CdS (0001̄) covered by HfMo₂ | ML-r²SCAN | interface energy -0.3 J/m²